Predictions of a model fitted to DFT for known or invented materials:

When CsCaTaS4 (P21/m) is calculated with ML-r2SCAN+rVV10, the mdh* is 3.14 m_e.

We ran ML-r2SCAN meta-GGA on Ce2MgP2Se2 (C2/m) and found that its mdh* is 4.6 m_e.

When LaPrW4O15 (P21/m) is calculated with ML-r2SCAN meta-GGA, the mdh* is 8.6 m_e.

We ran ML-r2SCAN meta-GGA on K3TeF8 (I-42m) and found that its mdh* is 12.3 m_e.